Properties predicted by machine learning for real and hypothetical materials (not simulated directly).

Crystal & Symmetry & Method & Shear modulus G [GPa] \\
\hline
SrNi2Cu & R3m & ML-r2SCAN & 34 \\
Sc2Ni2Hg & Immm & ML-r2SCAN & 36 \\
Rb2Co2O6·H2O & Pbcm & ML-r2SCAN & 10 \\
Li2Al2VO5 & R3m & ML-r2SCAN+U & 105 \\
Ac2GaAlO6 & P21/c & ML-r2SCAN & 100 \\
Zr3GaSiRuO6 & P1 & ML-r2SCAN+rVV10 & 71 \\
VWO5F & P-42m & ML-r2SCAN & 41 \\
CuWO4 (cupric tungstate) & Imma & ML-r2SCAN+U+rVV10 & 45 \\